Estimates for ideal, clean interfaces

Pm-3m BaMoO3(110) on Fm-3m Al(100) was studied in ML-predicted r2SCAN+rVV10, where its separation work equals 1.69 J/m^2.